Values estimated by a neural network (not first-principles results).

BiOAt (space group P4/nmm); ML-HSE06; high-frequency dielectric constant: 8.1
film of tetragonal AlInAs2(100) [zincblende (110)] on orthorhombic germanium monosulfide (001); ML-r2SCAN+rVV10 with HSE06 band edges; valence-band edge of AlInAs2 above that of GeS: -0.02 eV